Predictions of a model fitted to DFT for known or invented materials (not first-principles results)

At the ML-r²SCAN+rVV10 with HSE06 band edges level, the nickel monoaluminide (110)/α-In₂Se₃ monolayer (tetrahedral indium down) contact (remark: this method failed a lab check) shows an electron barrier of 0.56 eV. According to ML-r2SCAN meta-GGA, Mg₃Ti₄Ga (101̄1) (space group P6₃/mmc) has a surface energy of 1.45 J/m2. According to ML-r²SCAN+rVV10, YGe₂ (101̄1) (space group P6/mmm) has a work function of 4.17 eV. At the ML-r2SCAN meta-GGA level, Ga₂MgY₂ (201) (space group P4/mbm) shows an adsorption energy of NH3 by r2SCAN of -1.12 eV. According to ML-r2SCAN meta-GGA, a pair of F_Te and Te_F antisite defects in ErTeF (space group P4/nmm) (charge: 0) has an energy to exchange two nearby atoms of 2.94 eV. At the ML-r2SCAN meta-GGA level, GaSi₂ (space group Cmmm) shows a bulk modulus of 78 GPa. According to ML-r²SCAN+rVV10, the La bilayer (remark: this method failed a lab check) has a work of separation of 0.336 J/m². At the ML-r²SCAN, quasi-harmonic to first order level, V₃Al₂LaSi (space group I4/mmm) shows a mean linear thermal expansion at 300 K by r2SCAN of 9.8 10⁻⁶/K. According to ML-PBE0, NaLuTi2O6 (space group R3) (remark: without LO-TO splitting) has a top optical phonon of 771 cm-1. According to ML-HSE06 hybrid DFT, amorphous Ge₀.₀₉As₀.₂₈Se₀.₅₉S₀.₀₄ (remark: a learned potential made the glass) has a predicted gap without tail states of 2.32 eV. According to ML-r2SCAN meta-GGA, Cu₄MgSr (311) (space group Cmmm) has a surface energy of 0.96 J/m2. At the ML-r²SCAN+rVV10 level, C₁₃H₁₅Cl₂NO (space group P2₁) shows a shear modulus of 5.0 GPa. At the ML-r2SCAN meta-GGA level, a-ZrO₂ covered by crystalline Pt₃W (remark: a learned potential made the glass) shows a unrelaxed work of separation of 2.52 J/m². At the ML-DFT (PBEsol) level, the (10-11) surface of ZrTiBa (space group P3m1) shows a surface energy of 0.64 J/m2. According to ML-HSE06 hybrid DFT, Lu₂Dy₃Se₇ (space group C2/m) (remark: 4f levels left out) has a predicted band gap of 0.00 eV. At the ML-r2SCAN meta-GGA level, the cadmium selenide (0001̄)/Fe₃Ge interface shows an interface energy of 1.75 J/m².